compound & space group & functional & shear elastic modulus [GPa] \\
\hline
BiY2GaTe6 & P21/m & ML-r2SCAN+rVV10 & 15 \\
La2VPtGa4 & Amm2 & ML-DFT (r2SCAN) & 41 \\
LaPt2O4 & I41/a & ML-DFT (r2SCAN) & 45 \\
C$_{14}$H$_{14}$Bi$_{2}$N$_{2}$Se$_{16}$P$_{2}$ & No. 2 & ML-r2SCAN+rVV10 & 6 \\
MgMnTe2 & I-42d & ML-DFT (r2SCAN) & 13 \\
Rh$_{2}$V$_{3}$ & No. 139 & ML-DFT (r2SCAN) & 78 \\
Fe4NiAl6B4 & Immm & ML-DFT (r2SCAN) & 122 \\
Ti$_{2}$Mg$_{4}$Al$_{3}$ & No. 164 & ML-DFT (r2SCAN) & 42 \\